Surrogate-model predictions for known or invented materials (not first-principles results):

the HoRh(110)/PbO(100) contact was studied in ML-r2SCAN+rVV10 with HSE06 band edges (remark: this method failed a lab check; 4f levels left out), where its φ_Bn equals 0.28 eV. the In(110)/AgGaS2(110) contact was studied in ML-r2SCAN+rVV10 with HSE06 band edges (remark: this method failed a lab check), where its φ_Bn equals 0.90 eV. the Na(110)/AcBr3(11-20) contact was studied in ML-r2SCAN+rVV10 with HSE06 band edges (remark: this method failed a lab check), where its φ_Bn equals 0.40 eV. the Pd(111)/YOF(0001) contact was studied in ML-r2SCAN+rVV10 with HSE06 band edges (remark: this method failed a lab check), where its φ_Bn equals 3.78 eV. Within ML-r2SCAN+rVV10 with HSE06 band edges, P63/mmc La(0001) on Pnma Ca2GeO4(101) (remark: this method failed a lab check) is found to have a φ_Bn of 0.42 eV. Within ML-r2SCAN+rVV10 with HSE06 band edges, the MgPd(110)/BaWO4(001) contact (remark: this method failed a lab check) is found to have a φ_Bn of 1.24 eV. Within ML-r2SCAN+rVV10 with HSE06 band edges, the hexagonal Co(0001)/Si2N2O(010) contact (remark: this method failed a lab check) is found to have a φ_Bn of 4.09 eV. Within ML-r2SCAN+rVV10 with HSE06 band edges, the YPt3(110)/Rb3AuO(100) contact (remark: this method failed a lab check) is found to have a φ_Bn of -0.06 eV. the Ti2GaN(0001)/Y2Si2O7(110) contact was studied in ML-r2SCAN+rVV10 with HSE06 band edges (remark: this method failed a lab check), where its φ_Bn equals 1.29 eV. Within ML-r2SCAN+rVV10 with HSE06 band edges, I4/mmm TiH2(101) on Ia-3 Ho2O3(110) (remark: this method failed a lab check; 4f levels left out) is found to have a φ_Bn of 1.70 eV. P63/mmc PtSn(10-11) on P-3m1 La2O3(0001) was studied in ML-r2SCAN+rVV10 with HSE06 band edges (remark: this method failed a lab check), where its φ_Bn equals 2.50 eV. the Pt(100)/YCuO2(11-20) contact was studied in ML-r2SCAN+rVV10 with HSE06 band edges (remark: this method failed a lab check), where its φ_Bn equals 2.62 eV.